Surrogate-model predictions.

With ML-r2SCAN, we obtain for a crystalline Ta3Nb/a-HfO2 gate stack, with 2 O/nm² at the interface (remark: a learned potential made the glass) a work per unit area to separate the interface without relaxation of 3.16 J m-2.
Calculations on crystalline WZrN2 on amorphous SiO2 with ML-r2SCAN (remark: a learned potential made the glass) yield a work per unit area to separate the interface without relaxation of 0.83 J m-2.
With ML-r2SCAN, we obtain for an Au3Pd/a-HfSiO4 gate stack (remark: a learned potential made the glass) a work per unit area to separate the interface without relaxation of 0.33 J m-2.
With ML-r2SCAN, we obtain for Ti3Zr on amorphous HfSiO4 (remark: a learned potential made the glass) a work per unit area to separate the interface without relaxation of 3.21 J m-2.
Calculations on Mn3In on amorphous Al2O3 with ML-r2SCAN (remark: a learned potential made the glass) yield a work per unit area to separate the interface without relaxation of 0.54 J m-2.
Calculations on a Re3Ti/a-HfO2 gate stack, with 7 O/nm² at the interface with ML-r2SCAN (remark: a learned potential made the glass) yield a work per unit area to separate the interface without relaxation of 3.44 J m-2.
With ML-r2SCAN, we obtain for crystalline MoRe on amorphous HfO2 with 7 O/nm² between them (remark: a learned potential made the glass) a work per unit area to separate the interface without relaxation of 2.68 J m-2.
With ML-r2SCAN, we obtain for a largely disordered LaSr/a-Al2O3 gate stack (remark: a learned potential made the glass) a work per unit area to separate the interface without relaxation of 3.42 J m-2.
With ML-r2SCAN, we obtain for an Al3Ca/a-ZrO2 gate stack, with 7 O/nm² at the interface (remark: a learned potential made the glass) a work per unit area to separate the interface without relaxation of 3.10 J m-2.
Calculations on a Be3W/a-Al2O3 gate stack with ML-r2SCAN (remark: a learned potential made the glass) yield a work per unit area to separate the interface without relaxation of 2.76 J m-2.
Calculations on IrPb on amorphous SiO2 with ML-r2SCAN (remark: a learned potential made the glass) yield a work per unit area to separate the interface without relaxation of 0.07 J m-2.
With ML-r2SCAN, we obtain for a crystalline IrTiC2/a-HfO2 gate stack (remark: a learned potential made the glass) a work per unit area to separate the interface without relaxation of 1.87 J m-2.
Calculations on crystalline Ta3RuN4 on amorphous Al2O3 with ML-r2SCAN (remark: a learned potential made the glass) yield a work per unit area to separate the interface without relaxation of 1.10 J m-2.
With ML-r2SCAN, we obtain for a crystalline Ti3TaC4/a-Al2O3 gate stack (remark: a learned potential made the glass) a work per unit area to separate the interface without relaxation of 1.11 J m-2.
Calculations on a Zn3Au/a-HfSiO4 gate stack with ML-r2SCAN (remark: a learned potential made the glass) yield a work per unit area to separate the interface without relaxation of 0.48 J m-2.
Calculations on a crystalline Sc3Cd/a-ZrO2 gate stack, with 7 O/nm² at the interface with ML-r2SCAN (remark: a learned potential made the glass) yield a work per unit area to separate the interface without relaxation of 4.12 J m-2.
With ML-r2SCAN, we obtain for a Pd3Sr/a-Al2O3 gate stack (remark: a learned potential made the glass) a work per unit area to separate the interface without relaxation of 1.60 J m-2.
Calculations on an Ir3In/a-HfSiO4 gate stack with ML-r2SCAN (remark: a learned potential made the glass) yield a work per unit area to separate the interface without relaxation of 0.61 J m-2.
Calculations on a MgZn/a-ZrO2 gate stack, with 7 O/nm² at the interface with ML-r2SCAN (remark: a learned potential made the glass) yield a work per unit area to separate the interface without relaxation of 3.89 J m-2.
Calculations on crystalline W3HfC4 on amorphous HfO2 with ML-r2SCAN (remark: a learned potential made the glass) yield a work per unit area to separate the interface without relaxation of 1.98 J m-2.
With ML-r2SCAN, we obtain for BiSn on amorphous Al2O3 (remark: a learned potential made the glass) a work per unit area to separate the interface without relaxation of 0.26 J m-2.
Calculations on a crystalline NiW/a-Al2O3 gate stack, with 2 O/nm² at the interface with ML-r2SCAN (remark: a learned potential made the glass) yield a work per unit area to separate the interface without relaxation of 2.30 J m-2.
Calculations on crystalline Ta3ScN4 on amorphous Al2O3 with 2 O/nm² between them with ML-r2SCAN (remark: a learned potential made the glass) yield a work per unit area to separate the interface without relaxation of 2.55 J m-2.
With ML-r2SCAN, we obtain for Hf3Ga on amorphous ZrO2 with 2 O/nm² between them (remark: a learned potential made the glass) a work per unit area to separate the interface without relaxation of 4.18 J m-2.
Calculations on a BiCa/a-Al2O3 gate stack with ML-r2SCAN (remark: a learned potential made the glass) yield a work per unit area to separate the interface without relaxation of 1.59 J m-2.
Calculations on a crystalline W3ZrN4/a-ZrO2 gate stack with ML-r2SCAN (remark: a learned potential made the glass) yield a work per unit area to separate the interface without relaxation of 1.60 J m-2.
With ML-r2SCAN, we obtain for a crystalline NiW/a-Al2O3 gate stack (remark: a learned potential made the glass) a work per unit area to separate the interface without relaxation of 2.51 J m-2.
Calculations on a BaHf/a-ZrO2 gate stack, with 7 O/nm² at the interface with ML-r2SCAN (remark: a learned potential made the glass) yield a work per unit area to separate the interface without relaxation of 3.12 J m-2.
Calculations on a Ta3Ni/a-SiO2 gate stack with ML-r2SCAN (remark: a learned potential made the glass) yield a work per unit area to separate the interface without relaxation of 2.08 J m-2.
With ML-r2SCAN, we obtain for a crystalline Re3Pt/a-HfO2 gate stack (remark: a learned potential made the glass) a work per unit area to separate the interface without relaxation of 2.10 J m-2.
With ML-r2SCAN, we obtain for crystalline RhTaC2 on amorphous ZrO2 (remark: a learned potential made the glass) a work per unit area to separate the interface without relaxation of 1.76 J m-2.
Calculations on a CaSb/a-HfO2 gate stack with ML-r2SCAN (remark: a learned potential made the glass) yield a work per unit area to separate the interface without relaxation of 2.05 J m-2.